Estimates, from a fitted model

# ML-estimated band gap [eV]; ML-estimated thermal conductivity [W/mK]
Cu$_{0.75}$Ag$_{0.18}$Tl$_{0.02}$InTe$_{2}$ 1.0 1.76
Li$_{2}$MgSi 1.0 3.78
TbRe$_{3}$Te$_{7}$Br$_{10}$ 1.0 0.76
LiY(TeO$_{3}$)$_{2}$ 3.9 1.47
Fe$_{2}$RhTa$_{3}$O$_{12}$ 1.8 4.02
Sb$_{0.0108}$As$_{0.2592}$Bi$_{1.68}$S$_{3.05}$ 1.3 0.64
CaPdCuTe$_{3}$ 0.36 4.33
Mn$_{3}$Mo$_{2}$C$_{9}$O$_{9}$ 2.8 4.75
GaClO 5.1 6.4
HfTl3NCl4 2.7 0.51
KHoTe2 (R-3m) 2.4 1.96
Rb$_{3}$LuIn$_{10}$S$_{18}$ 2.4 1.16
Ni$_{0.96}$Mg$_{0.04}$H$_{2}$O$_{2}$ 3.5 6.7
LaY$_{0.5}$Lu$_{0.5}$O$_{3}$ 5.4 2.30
Sn$_{0.99}$Al$_{0.01}$In$_{0.01}$Ga$_{0.02}$Te 0.28 1.89
POsO 1.7 19.9
KAlH$_{6}$O$_{2}$Cl$_{6}$ 7.0 0.91
TlSn$_{2}$BiS$_{6}$ 1.4 0.77
AlBr$_{0.1}$Cl$_{0.9}$O (No. 59) 7.1 6.2
HIn(PO3)4 5.9 2.52
CaNaAsS3 2.6 1.20
BaCu(SO$_{3}$)$_{2}$ 3.1 1.85
CsGaTe$_{0.06}$Se$_{1.94}$ 2.6 0.77
Sb$_{0.95}$Bi$_{0.05}$TeI 1.1 0.83
Al$_{2}$BO$_{4}$Cl 7.6 6.3
Gd2F0.06O2.94 5.7 3.66
Cs$_{2}$FeGe$_{3}$Se$_{8}$ 1.8 0.68
Tl$_{2}$Ag$_{3}$GeAsSe$_{6}$ 1.5 0.210
Ga$_{0.98}$Sb$_{1.02}$Te$_{0.15}$ 0.68 6.8
LaTa$_{0.6}$Nb$_{0.4}$N$_{2}$O 1.8 2.79
Al3B2Se3I6Br21 2.1 0.61
Al2Mo3O4.8S7.2 2.2 3.21